ML estimates (not simulated directly):

Nb₆C₅–AlSb(001) interface by ML-DFT-r2SCAN => γ_int 1.42 J/m2
tetragonal SnTiO₄ [#119], Tiᵢ diffusion, ion charge: 4, path: the easiest by ML-r²SCAN on a learned potential's paths => diffusion barrier 1.91 eV